Estimated by a model fitted to DFT

crystal; functional; remark; work per unit area to separate the interface into two free surfaces [J/m^2]
RuAl (110) [Pm-3m]/MgB4 (101) [Pnma] stack; ML-predicted r2SCAN+rVV10; this method failed a lab check: work of separation; 2.81
ThRh3 (100) [Pm-3m]/BaTiO3 (100) [P4mm] stack; ML-predicted r2SCAN+rVV10; this method failed a lab check: work of separation; 2.93
Co2AlSi2 (0001) [P-3m1]/Ti (0001) [P6_3/mmc] stack; ML-predicted r2SCAN+rVV10; -; 4.47
F-43m CuBr(100) on R-3m Cs2O(10-14); ML-predicted r2SCAN+rVV10; -; 0.91
YSi (001) [Cmcm]/Rh (110) [Fm-3m] stack; ML-predicted r2SCAN+rVV10; -; 4.12
FeP2 (101) [Pnnm]/Si (110) [Fd-3m] stack; ML-predicted r2SCAN+rVV10; -; 2.57
Pm-3m TiTc(110) on I-42d CuAlS2(110); ML-predicted r2SCAN+rVV10; this method failed a lab check: work of separation; 2.32
Ti2GaN (0001) [P6_3/mmc]/Sm (0001) [P6_3/mmc] stack; ML-predicted r2SCAN+rVV10; -; 3.11